Calculated results with some random noise added

{"compound": "monoclinic HfO2", "system": "Cu interstitial paired with Mg occupying one Hf site at nearest-neighbour distance", "method": "approximate HSE06", "+1/0 thermodynamic level (from VBM) [eV]": 1.41}
{"compound": "HfZrO4", "space_group": "Pc", "system": "substitutional Si on the Hf sublattice beside a N atom occupying an O site, an ordered alloy", "method": "approximate HSE06", "remark": "N_O–Si_Hf(+7) may not be converged; N_O–Si_Hf(+5) has rearranged away from the named sites; N_O–Si_Hf(+5) may not be converged", "ε(+7/+5) above the valence band maximum [eV]": 1.22}
{"compound": "cubic BN", "system": "Be_B-Be_B complex", "method": "approximate HSE06", "remark": "a level of Be_B–Be_B(0) may be missing", "ε(0/-1) − E_V [eV]": 0.17}
{"compound": "4H-SiC", "system": "complex of Ge on the Si site and S replacing a C atom", "method": "approximate HSE06", "ε(+2/+1) above the valence band maximum [eV]": 2.38}
{"compound": "cubic Y2O3", "system": "N at a site normally held by O and one H atom in an interstitial position on neighbouring sites", "method": "approximate HSE06", "E(+4/+3) − E_VBM [eV]": 0.81}
{"compound": "monoclinic ZrO2", "space_group": "P21/c", "system": "single O interstitial and one Ta atom in place of a host Zr atom side by side", "method": "approximate HSE06", "remark": "Ta_Zr–O_i(-2) is lower with its parts further apart", "-1/-2 thermodynamic level (from VBM) [eV]": 5.09}
{"compound": "zinc-blende ZnS", "system": "Ag on Zn's site next to interstitial H", "method": "approximate HSE06", "0/-2 level, VBM-referenced [eV]": 3.15}
{"compound": "B1 MgO", "system": "complex of an interstitial H atom and the B_Mg substitutional defect at nearest-neighbour separation", "method": "approximate HSE06", "transition level for +2/0 relative to the VBM [eV]": 3.36}